monoclinic MnHgTe3O12 (space group #3) | ML-r2SCAN shifted to the HSE06 gap | static refractive index n(0) 2.1